Estimated by a model fitted to DFT

The Br–I complex (Br_C–I_C) in 4H-SiC was studied in surrogate HSE, where its Eb (energy cost of separating the pair) for Br_C⁰ + I_C⁺ → (Br_C–I_C)⁺ equals 0.42 eV.
Mg on In's site next to Y on Zn's site in InGaZnO4 [P2/m] (an ordered alloy) was studied in ML-HSE, where its Eb (energy cost of separating the pair) for Mg_In⁻ + Y_Zn⁺ → (Mg_In–Y_Zn)⁰ equals 0.41 eV.
Diffusion of Al-site Li via Al vacancies in Al₂O₃ [C2/m] (θ-phase, -5 charge state) was studied in ML-HSE, where its migration barrier equals 2.23 eV.
Y on Hf's site next to interstitial vanadium (V, which isn't a vacancy) in HfO2 [Pca21] was studied in estimated HSE, where its Eb (energy cost of separating the pair) for Y_Hf⁻ + vanadiumᵢ²⁻ → (Y_Hf–vanadiumᵢ)³⁻ equals 0.03 eV.
Within ML-estimated HSE, Mn on B's site next to interstitial Fe in BN [F-43m] is found to have an Eb (energy cost of separating the pair) for Mn_B⁺ + Feᵢ⁺ → (Mn_B–Feᵢ)²⁺ of 0.81 eV.
Within ML-predicted HSE, Mo on Ga's site next to interstitial Ni in wurtzite GaN [P63mc] (remark: shallow levels aren't counted) is found to have an E_CBM - E(0/−) of 0 eV.
Within surrogate HSE, the Al–Fe complex (Al_Zr–Fe_Hf) in ordered Hf₀.₅Zr₀.₅O₂ [Pc] (chemically ordered alloy) is found to have an Eb (energy cost of separating the pair) for Fermi level at the conduction band minimum of -0.18 eV.
The Cl–W complex (Cl_O–W_La) in hexagonal La₂O₃ [P-3m1] was studied in ML-HSE, where its Eb (energy cost of separating the pair) for neutral defects equals 1.46 eV.
The C–Fe complex (C_O–Feᵢ) in monoclinic ZrO₂ was studied in ML-predicted HSE (remark: shallow levels aren't counted), where its E(6+/5+) - E_VBM equals 2.19 eV.
Within ML-predicted HSE, the B–Zr complex (B_Si–Zr_Si) in beta-Si₃N₄ is found to have an Eb (energy cost of separating the pair) for B_Si⁻ + Zr_Si⁻ → (B_Si–Zr_Si)²⁻ of -0.11 eV.
Within ML-estimated HSE, the vacancy–Fe complex (V_P–Feᵢ) in GaP is found to have an Eb (energy cost of separating the pair) for V_P⁺ + Feᵢ⁰ → (V_P–Feᵢ)⁺ of 1.28 eV.
The Sn–Li complex (Sn_Zn–Liᵢ) in ZnO was studied in surrogate HSE, where its Eb (energy cost of separating the pair) for Sn_Zn²⁺ + Liᵢ⁺ → (Sn_Zn–Liᵢ)³⁺ equals -0.95 eV.